Surrogate-model predictions

Q: What does estimated r2SCAN+rVV10 give for a tetragonal MoO2(100)/orthorhombic CsPbBr3(010) stack (remark: this method failed a lab check: work of separation)?
A: The work of separation is 0.4 J/m^2.

Q: What does estimated r2SCAN+rVV10 give for Pm-3m Po(100) on C2221 Y3TaO7(010) (remark: this method failed a lab check: work of separation)?
A: The work of separation is 0.5 J/m^2.

Task: estimate the estimated r2SCAN+rVV10 result for Immm Na2PtO2(011) on Cmcm CsCuO(100).
Answer: work of separation 0.5 J/m^2

Q: What does estimated r2SCAN+rVV10 give for a RuO2(101)/AgAlSe2(101) stack (remark: this method failed a lab check: work of separation)?
A: The work of separation is 1.2 J/m^2.

Task: estimate the estimated r2SCAN+rVV10 result for a Ta5N6(0001)/FeNi(101) stack.
Answer: work of separation 3.1 J/m^2

Q: What does estimated r2SCAN+rVV10 give for P-6m2 ZrTe(10-11) on P63/mmc BaAgSb(10-10) (remark: this method failed a lab check: work of separation)?
A: The work of separation is 1 J/m^2.

Q: What does estimated r2SCAN+rVV10 give for a HfSi(110)/Ru(10-11) stack?
A: The work of separation is 4.4 J/m^2.

Task: estimate the estimated r2SCAN+rVV10 result for a TiRu(110)/CdBr2(0001) [4H polytype] stack (remark: this method failed a lab check: work of separation).
Answer: work of separation 0.5 J/m^2

Task: estimate the estimated r2SCAN+rVV10 result for Pm-3m CsAu(110) on Cmc21 BaMgF4(010).
Answer: work of separation 0.6 J/m^2

Q: What does estimated r2SCAN+rVV10 give for P63/mmc Mg(10-10) on P4/mmm CuAu(110)?
A: The work of separation is 2.6 J/m^2.

Task: estimate the estimated r2SCAN+rVV10 result for a Cu3VSe4(100)/LiF(100) stack.
Answer: work of separation 0.4 J/m^2

Task: estimate the estimated r2SCAN+rVV10 result for the Mo(110)/FeB-structured TiB(210) interface (remark: this method has passed no lab check, and failed one on pairs that react).
Answer: work of separation 4.8 J/m^2

Q: What does estimated r2SCAN+rVV10 give for the Pd(001)/C(110) (diamond type) interface (remark: this method failed its lab check)?
A: The work of separation is 4 J/m^2.

Q: What does estimated r2SCAN+rVV10 give for Fm-3m Pt(100) on P63/mmc Be(0001)?
A: The work of separation is 5.2 J/m^2.

Q: What does estimated r2SCAN+rVV10 give for a Cu(111)/Ir2Si(001) stack?
A: The work of separation is 3.3 J/m^2.

Task: estimate the estimated r2SCAN+rVV10 result for a Pt2Ge(10-10)/SrMg(110) stack.
Answer: work of separation 2.9 J/m^2

Q: What does estimated r2SCAN+rVV10 give for Fddd TiGe2(111) on P-4m2 InGaAs2(100) [zincblende (110)] (remark: this method failed a lab check: work of separation)?
A: The work of separation is 1 J/m^2.

Task: estimate the estimated r2SCAN+rVV10 result for a SrMg2Bi2(10-11)/AlTaO4(010) stack.
Answer: work of separation 1 J/m^2

Task: estimate the estimated r2SCAN+rVV10 result for the Rh(111)/N-ended δ-MoN-structured MoN(11−20) interface (remark: this method has passed no lab check, and failed one on pairs that react).
Answer: work of separation 2.8 J/m^2

Q: What does estimated r2SCAN+rVV10 give for a Nb3B4(001)/Ni3Sn4(100) stack?
A: The work of separation is 4 J/m^2.

Task: estimate the estimated r2SCAN+rVV10 result for the Ca(001)/matlockite-structured BiOCl(001) interface (remark: this method failed a lab check: a work of adhesion's change between two substrates).
Answer: work of separation 0.8 J/m^2

Task: estimate the estimated r2SCAN+rVV10 result for a PdAs2(110)/Ag(110) stack.
Answer: work of separation 1.7 J/m^2

Q: What does estimated r2SCAN+rVV10 give for the TiN(001)/matlockite-structured LaOCl(001) interface (remark: this method failed a lab check: a work of adhesion's change between two substrates)?
A: The work of separation is 0.5 J/m^2.

Q: What does estimated r2SCAN+rVV10 give for a BP(110)/CdTe(110) stack?
A: The work of separation is 0.8 J/m^2.